Estimated by a model fitted to DFT

Crystal & Method & Remark & Work of separation [J/m²] \\
\hline
Pnma Ir2Si(001) on Pa-3 SrN2O6(110) & surrogate r2SCAN+rVV10 & this method failed a lab check: work of separation & 0.84 \\
film of cubic VH2 (110) on hexagonal Ti (10-10) & surrogate r2SCAN+rVV10 & - & 3.98 \\
P6/mmm CoSn(20-21) on P-6m2 WC(10-11) & surrogate r2SCAN+rVV10 & - & 3.33 \\
La (111)/Ti-terminated Ti2SC (0001) interface & surrogate r2SCAN+rVV10 & this method has passed no lab check, and failed one on pairs that react & 2.63 \\
Pnma TiSi(210) on P213 PdGa(100) & surrogate r2SCAN+rVV10 & - & 2.51 \\
film of cubic PbF2 (111) on cubic AlSb (110) & surrogate r2SCAN+rVV10 & - & 0.97 \\
Fd-3m YRh2(111) on I4/mmm NbPd3(001) & surrogate r2SCAN+rVV10 & - & 3.87 \\
film of tetragonal TiH2 (101) on orthorhombic MoP2 (021) & surrogate r2SCAN+rVV10 & - & 2.46 \\
Pt (111)/Ti-terminated Ti5Si3 (0001) interface & surrogate r2SCAN+rVV10 & this method has passed no lab check, and failed one on pairs that react & 5.46 \\
I4/mcm Zr2Si(101) on R-3c Ti2O3(11-20) & surrogate r2SCAN+rVV10 & - & 2.1 \\
film of tetragonal Mg2NF (100) on orthorhombic BaBr2 (001) & surrogate r2SCAN+rVV10 & - & 0.52 \\
film of trigonal PtSe2 (0001) on orthorhombic MoP2 (111) & surrogate r2SCAN+rVV10 & - & 0.63 \\
Pnma LaGaO3(100) on Pnma LaRhO3(001) & surrogate r2SCAN+rVV10 & - & 3.12 \\
film of cubic Ir (100) on hexagonal CaAgP (10-10) & surrogate r2SCAN+rVV10 & this method failed a lab check: work of separation & 3.64 \\
P-3m1 Ag2F(10-10) on Pm-3m ScF3(100) & surrogate r2SCAN+rVV10 & this method failed a lab check: work of separation & 1.11 \\
film of cubic LiZn (111) on tetragonal HfO2 (101) & surrogate r2SCAN+rVV10 & this method failed a lab check: work of separation & 1.05 \\
film of rhombohedral B13C2 (01-12) on trigonal Ag2F (10-10) & surrogate r2SCAN+rVV10 & - & 2.9 \\
film of hexagonal Ti (0001) on cubic YRh2 (100) & surrogate r2SCAN+rVV10 & - & 4.43 \\
film of hexagonal Ti (0001) on monoclinic Ga2O3 (100) & surrogate r2SCAN+rVV10 & this method failed a lab check: work of separation & 2.75 \\
I4/mmm TaNi2(001) on P4/mbm YB4(001) & surrogate r2SCAN+rVV10 & - & 3.97 \\
film of cubic Nb3Au (111) on hexagonal Tl (10-11) & surrogate r2SCAN+rVV10 & - & 2.04 \\
film of tetragonal CuInS2 (101) on cubic CdSe (110) & surrogate r2SCAN+rVV10 & - & 0.71 \\
film of cubic Ti3InN (100) on cubic Y2C3 (100) & surrogate r2SCAN+rVV10 & - & 3.21 \\
F-43m NiMnSb(111) on Pm-3n Mo3Si(111) & surrogate r2SCAN+rVV10 & - & 4.45 \\
film of hexagonal Hf (0001) on hexagonal ZrNi3 (0001) & surrogate r2SCAN+rVV10 & - & 4.41 \\
film of tetragonal W5Si3 (100) on cubic Th (100) & surrogate r2SCAN+rVV10 & - & 3.03 \\
P42/mnm IrO2(110) on I4/mmm Na4OI2(001) & surrogate r2SCAN+rVV10 & this method failed a lab check: work of separation & 0.77 \\
Ce (001)/B-terminated MgB2 (0001) interface & surrogate r2SCAN+rVV10 & this method has passed no lab check, and failed one on pairs that react & 5.12 \\
film of cubic PtAl (110) on hexagonal Cr2AlC (0001) & surrogate r2SCAN+rVV10 & - & 3.86 \\
Fd-3m Bi2Ru2O7(111) on R-3m Bi(0001) & surrogate r2SCAN+rVV10 & - & 0.64 \\
film of orthorhombic CrB4 (100) on tetragonal BaCu2O2 (001) & surrogate r2SCAN+rVV10 & this method failed a lab check: work of separation & 3.37 \\
Pm-3m NdZn(100) on C2/m NbTe2(20-1) & surrogate r2SCAN+rVV10 & - & 1.77 \\